A fitted model's guesses for materials that may not exist

crystal  symmetry  method  electronic polarizability [Å³ per formula unit]
RbMgF3  P63/mmc  ML-HSE  4.43